{"formula": "Hf3O8Si", "sg": "I-42m", "case": "point defect Al_Hf", "xc": "ML-HSE06", "remark": "further charges may be stable", "E(0/-1) - E_VBM [eV]": 0.73}
{"formula": "Ce2CsNa3Se6", "sg": "C2/m", "xc": "ML-HSE06", "predicted E_gap [eV]": 1.95}